ML-DFT-r2SCAN gives Hg3Al3TaSi2O14 (P321) a high-frequency dielectric constant ε∞ of 3.73.

ML-DFT-HSE06 predicts that Bi7MnV8O32 (P1) has a high-frequency dielectric constant ε∞ of 5.00.

ML-HSEsol gives BeAl4Te7 (P1) a high-frequency dielectric constant ε∞ of 7.10.

ML-DFT-r2SCAN gives Na5PaO5 (C2/m) an optical dielectric constant calculated with r2SCAN of 3.00.

ML-r²SCAN+U+rVV10 and HSE06 gives Co(CS3)(S2) (P1) a high-frequency dielectric constant ε∞ of 6.29.

ML-DFT-HSE06 gives YMgSeN (Cc) a high-frequency dielectric constant ε∞ of 5.68.

ML-DFT-HSE06 gives Ge3MoPd2O12 (P-62m) a high-frequency dielectric constant ε∞ of 4.73.

ML-DFT-r2SCAN gives K3Li3HgBiClO8 (C2/c) a high-frequency dielectric constant ε∞ of 3.44.

ML-DFT-r2SCAN predicts that ordered Hg0.5Zn0.5GeAs0.5P1.5 (P1) has an optical dielectric constant calculated with r2SCAN of 12.8.

ML-DFT-HSE06 gives V3O6N (Cm) a high-frequency dielectric constant ε∞ of 5.63.

ML-DFT-HSE06 predicts that Ba3MoO6 (R-3) has a high-frequency dielectric constant ε∞ of 3.88.

ML-DFT-r2SCAN gives Hf3Tl6GeO11 (P-1) an optical dielectric constant calculated with r2SCAN of 5.32.